These calculated values have been blurred a little, so none is exact.

System: Hf-site Sn next to N in an interstitial position in monoclinic hafnium oxide (remark: N_i can rearrange into a lower defect); functional: approximate PBE0; pair binding energy (> 0 is attractive) for Sn_Hf⁰ + N_i⁺² ⇌ (Sn_Hf–N_i)⁺²: about 0.31 eV.
For the pair binding energy (> 0 is attractive) for Cl_O⁺¹ + Ga_Zn⁺¹ ⇌ (Cl_O–Ga_Zn)⁺² for O-site Cl next to Zn-site Ga in ZnO (zinc oxide), the approximate r2SCAN value is -0.69 eV.
Within the approximate r2SCAN approximation, the pair binding energy (> 0 is attractive) for As_C⁺¹ + Be_C⁰ ⇌ (As_C–Be_C)⁺¹ for a substitutional As impurity next to a substitutional Be impurity in cubic diamond (carbon) takes the value 2.85 eV.
[approximate HSE06] The pair binding energy (> 0 is attractive) for Fermi energy at mid-gap for Si-site Al next to C-site B in zinc-blende silicon carbide is about -0.77 eV.
With exchange and correlation described by approximate HSE06, the pair binding energy (> 0 is attractive) for Si_Hf⁰ + V_Hf⁻² ⇌ (Si_Hf–V_Hf)⁻² for Hf-site Si next to a Hf vacancy in o-hafnium oxide (Pca2_1) (remark: the host may rearrange around Si_Hf–v_Hf(-2); v_Hf can rearrange into a lower defect) is 1.4 eV.
Question: For La-site Al next to La-site Sr in hexagonal lanthanum oxide (P-3m1), what is the pair binding energy (> 0 is attractive) for Fermi energy at mid-gap in approximate HSE06? Answer: about 0.14 eV.
Within the approximate HSE06 approximation, the pair binding energy (> 0 is attractive) for Fermi level at the host's own trapped hole's level for Y-site Zr next to an O vacancy in cubic yttrium oxide (Ia-3) takes the value about -0.39 eV.
The table lists the approximate r2SCAN pair binding energy (> 0 is attractive) for Cl_O⁻¹ + Mg_Cu⁺¹ ⇌ (Cl_O–Mg_Cu)⁰ for O-site Cl next to Cu-site Mg in cuprite cuprous oxide (remark: Cl_O–Mg_Cu(0) can rearrange into a lower defect; Cl_O–Mg_Cu can rearrange into a lower defect; the host may rearrange around Cl_O(-1)) as 1.3 eV.
The approximate HSE06 pair binding energy (> 0 is attractive) for Zr_Y⁺¹ + V_Y⁻³ ⇌ (Zr_Y–V_Y)⁻² for Y-site Zr next to an Y vacancy in C-type yttrium oxide is 0.73 eV.
If you need the pair binding energy (> 0 is attractive) for C_N⁻¹ + P_Si⁺¹ ⇌ (C_N–P_Si)⁰ for N-site C next to Si-site P in beta-silicon nitride (P6_3/m), approximate r2SCAN gives about 1.41 eV.
Within approximate HSE06, the pair binding energy (> 0 is attractive) for Fermi energy at the valence band edge for O-site N next to an Al vacancy in rhombohedral lanthanum aluminate (remark: N_O–v_Al(+5) may not be converged; the host may rearrange around v_Al(+2); a lower state of v_Al(+2) may be missing) comes to about 6.49 eV.
If you need the pair binding energy (> 0 is attractive) for Al_Hf⁰ + La_Hf⁰ ⇌ (Al_Hf–La_Hf)⁰ for Hf-site Al next to Hf-site La in monoclinic hafnium oxide (remark: the host may rearrange around Al_Hf–La_Hf(0)), approximate r2SCAN gives 2.1 eV.
The entry for Ge on Al's site next to Ti on Al's site in alpha-Al2O3 (R-3c) records the approximate PBE0 pair binding energy (> 0 is attractive) for Ge_Al⁻¹ + Ti_Al⁻¹ ⇌ (Ge_Al–Ti_Al)⁻² as about -0.4 eV.
For B on Si's site next to a vacancy of Si in 4H-SiC (P63mc) (remark: B_Si–v_Si(0) can rearrange into a lower defect; B_Si–v_Si can rearrange into a lower defect; v_Si can rearrange into a lower defect), we find the approximate HSE06 pair binding energy (> 0 is attractive) for Fermi energy at the valence band edge to be 0.92 eV.
If approximate PBE0 is used for F on O's site next to Ga on Al's site in alpha-Al2O3 (R-3c) (remark: some electrons of Ga_Al(-2) may be the host's own), the resulting pair binding energy (> 0 is attractive) for F_O⁺¹ + Ga_Al⁻² ⇌ (F_O–Ga_Al)⁻¹ is 2.13 eV.
The approximate HSE06 pair binding energy (> 0 is attractive) for Fermi energy at the conduction band edge for Cl on O's site next to Ga on Zn's site in wurtzite ZnO (P63mc) is -1.12 eV.
